Surrogate-model predictions

ML-predicted r2SCAN+rVV10 run on wurtz-stannite AgCd2GaS4 (100)/c-BN (110) interface finished: work of interfacial separation = 0.41 J/m2
ML-predicted r2SCAN+rVV10 run on Nb(110) on ScB2(10−11) (aluminium diboride structure) (remark: this method has passed no lab check, and failed one on pairs that react) finished: work of separation (WoS) = 3.46 J/m2
ML-predicted r2SCAN+rVV10 run on Pnma SrSnO3(001) on F-43m VFeSb(110) finished: work of interfacial separation = 2.62 J/m2
ML-predicted r2SCAN+rVV10 run on cubic RhSi (110)/ilmenite-type CaSnO3 (10-14) interface (remark: this method failed a lab check: work of separation) finished: work of interfacial separation = 1.64 J/m2
ML-predicted r2SCAN+rVV10 run on CoAl (110)/rock salt-structured VN (001) (remark: this method has passed no lab check, and failed one on pairs that react) finished: work of separation (WoS) = 1.98 J/m2
ML-predicted r2SCAN+rVV10 run on Imm2 Cu2SnTe3(010) on C2/c Ta6S(100) finished: work of interfacial separation = 2.12 J/m2
ML-predicted r2SCAN+rVV10 run on cubic FeRh (110)/monoclinic ZrSe3 (001) interface (remark: this method failed a lab check: work of separation) finished: work of interfacial separation = 1.89 J/m2
ML-predicted r2SCAN+rVV10 run on cubic YH2 (111)/bcc Cs (110) interface finished: work of interfacial separation = 0.36 J/m2